Estimates for ideal, clean interfaces

surrogate r²SCAN+rVV10 run on Fd3̄m ZrW₂ (111)/P4₂/mnm ZnSb₂O₆ (101) stack (remark: this method failed a lab check: work of separation) finished: work of separation = 4.33 J/m²
surrogate r²SCAN+rVV10 run on R3m NiS (022̄1)/F4̄3m InSb (110) stack (remark: this method failed a lab check: work of separation) finished: work of separation = 0.75 J/m²
surrogate r²SCAN+rVV10 run on I4/mcm Ir₃Si (101)/Pm3̄m VIr₃ (111) stack finished: work of separation = 5.64 J/m²
surrogate r²SCAN+rVV10 run on P3221 SiO2(10-11) on I-42d ZnSnAs2(110) finished: work of separation = 1.24 J/m²
surrogate r²SCAN+rVV10 run on P4/mmm TiAlN₂ (110) [rock salt (100)]/Pm3̄m PbTiO₃ (110) stack (remark: this method failed a lab check: work of separation) finished: work of separation = 1.57 J/m²
surrogate r²SCAN+rVV10 run on Al (111) bonded to N-ended TaN (0001) (tungsten carbide structure) (remark: this method has passed no lab check, and failed one on pairs that react) finished: work of separation = 4.31 J/m²
surrogate r²SCAN+rVV10 run on AgMg (110) bonded to Ti-ended Ti₃SiC₂ (0001) (312 MAX type) (remark: this method has passed no lab check, and failed one on pairs that react) finished: work of separation = 3.04 J/m²
surrogate r²SCAN+rVV10 run on Fm3̄m CeO₂ (111)/F4̄3m GaP (111)A stack finished: work of separation = 1.44 J/m²